Approximate values from a learned model for real and hypothetical materials.

* Pt3 Sn1 Ti4 (Fd-3m): ML-r2SCAN meta-GGA estimated bandgap energy 0.00 eV
* Al1 Gd1 O6 Si1 Sr1 (P2_1/c): ML-r2SCAN meta-GGA estimated bandgap energy 4.62 eV
* Ni3 O19 P6 (P1): ML-r2SCAN0 estimated bandgap energy 1.87 eV
* Ho1 Se2 (P4/nmm): ML-r2SCAN meta-GGA (remark: 4f levels left out) estimated bandgap energy 0.00 eV